amorphous N47Y45Al8 oxide by ML-r2SCAN+rVV10 (remark: a learned potential made the glass) -> formation energy -2.64 eV/atom
amorphous Ga73Sb27 oxide by ML-r2SCAN+rVV10 (remark: a learned potential made the glass) -> formation energy -1.87 eV/atom
a-Al–Zr–O–N (29.9 at.% Al, 10 at.% Zr, 51.2 at.% O and 9 at.% N) by ML-r2SCAN+rVV10 (remark: a learned potential made the glass) -> formation energy -3.01 eV/atom
a-Zr₁₂.₇Ti₁₁.₆Al₁₀.₉O₆₄.₉ by ML-r2SCAN+rVV10 (remark: a learned potential made the glass) -> formation energy -3.41 eV/atom
a-W–Si–O–N (25.3 at.% W, 3.8 at.% Si, 45.4 at.% O and 25.5 at.% N) by ML-r2SCAN+rVV10 (remark: a learned potential made the glass) -> formation energy -1.71 eV/atom
amorphous Sb31Se45Te24 by ML-r2SCAN+rVV10 (remark: a learned potential made the glass) -> formation energy -0.09 eV/atom
a-Sn₂₅Mg₆.₂La₅.₁O₆₃.₈ by ML-r2SCAN+rVV10 (remark: a learned potential made the glass) -> formation energy -2.18 eV/atom
a-Ga₁₆.₈Ti₁₅.₁W₃.₂O₆₄.₉ by ML-r2SCAN+rVV10 (remark: a learned potential made the glass) -> formation energy -2.60 eV/atom